Surrogate-model predictions

{"formula": "HfN(100)/TmIn3(110)", "xc": "ML-r²SCAN+rVV10", "ideal work of separation [J m-2]": 1.7}